Estimates for ideal, clean interfaces

surrogate r2SCAN+rVV10 gives CuZn(110) on LaAlO3(11−20) (rhombohedral perovskite structure) (remark: this method failed a lab check: a work of adhesion's change between two substrates) a work of separation of 1.1 J/m².

surrogate r2SCAN+rVV10 predicts that ZnO₂H₂ (001) with a magnesium metavanadate (001) overlayer has a work of separation of 0.97 J/m².

surrogate r2SCAN+rVV10 gives rubidium chloride (100) with a niobium carbide (100) overlayer (remark: this method failed a lab check: work of separation) a work of separation of 0.41 J/m².

surrogate r2SCAN+rVV10 predicts that ditantalum silicide (112) with a lanthanum (111) overlayer (remark: this method has passed no lab check, and failed one on pairs that react) has a work of separation of 2.92 J/m².

surrogate r2SCAN+rVV10 predicts that magnesium aluminate (001) with a gold (111) overlayer (remark: this method failed a lab check: a work of adhesion's change between two substrates) has a work of separation of 0.72 J/m².

surrogate r2SCAN+rVV10 gives P6/mmm LaZn5(0001) on P63/mmc Sc2O2S(0001) (remark: this method failed a lab check: work of separation) a work of separation of 0.79 J/m².

surrogate r2SCAN+rVV10 gives HoTl (111) with an iridium (111) overlayer a work of separation of 3.73 J/m².

surrogate r2SCAN+rVV10 gives P21/c Ca3WO6(001) on C2/m Al2O3(100) a work of separation of 1.45 J/m².

surrogate r2SCAN+rVV10 predicts that I4/mcm CuAl2(211) on Im-3m Na(100) has a work of separation of 1.11 J/m².

surrogate r2SCAN+rVV10 predicts that CaGeN₂ (110) with an YAg (110) overlayer (remark: this method failed a lab check: work of separation) has a work of separation of 2.07 J/m².

surrogate r2SCAN+rVV10 gives Ti₂AlN (0001) with a copper (110) overlayer a work of separation of 4.21 J/m².

surrogate r2SCAN+rVV10 gives thorium mononitride (100) with a thorium (111) overlayer a work of separation of 2.13 J/m².